ML estimates for real and hypothetical materials

When YGeO3 (No. 92) is calculated with ML-DD-r2SCANH with spin-orbit coupling, the predicted bandgap is 6.0 eV.